Estimates, from a fitted model

ML-estimated electron effective mass [m₀]
Cd$_{0.3625}$Ca$_{1.0875}$In$_{1.1}$Sn$_{0.45}$O$_4$, 0.302
Cs$_{0.15}$Rb$_{0.85}$I, 0.346
Mg$_{2.11}$Hg$_{1.89}$Se$_4$, 0.117
GeC, 0.376
Cs₃ErF₆, 0.488
HgLa$_2$Se$_4$, 0.275
TbGaZn$_3$O$_6$, 0.319
Se$_{0.69}$Te$_{0.31}$, 0.154
Tl$_{0.066}$Cd$_{1.45}$In$_{1.034}$Sn$_{0.45}$O$_4$ (Fd$\bar{3}$m, no. 227), 0.198
CaSnSe$_3$, 0.439
Y$_2$Zn$_3$P$_4$, 0.499
Se$_3$Cl$_2$, 1.32
Tl$_3$SbO$_3$, 0.51
Zn$_2$SiGeN$_4$, 0.299
Tl$_3$PO$_3$, 0.55
MgInFeO$_4$, 3.65
CsSe, 0.81
AlS, 0.69
BaGa$_2$Ru$_2$O$_8$, 10.1
Cd$_{1.45}$In$_{0.33}$La$_{0.77}$Sn$_{0.45}$O$_4$, 0.333
Ge$_{0.75}$Si$_{0.25}$O$_2$, 0.468
Ga$_5$CuS$_8$, 0.271
Y3AgSe5, 0.55
KRh5S8, 1.14
DyGaZn$_3$O$_6$, 0.319
Cu$_{0.9}$I$_{0.1}$Cl, 0.63
BiFeZnO$_4$, 5.3
Cd1.45As0.2In0.9Sn0.45O4, 0.228
Eu₃BMoO₉, 9.8
SnC (P6$_3$mc, no. 186), 0.158
Pr$_{0.06}$Er$_{1.94}$S$_3$, 0.77
Cs$_3$NaHgSb$_2$, 0.374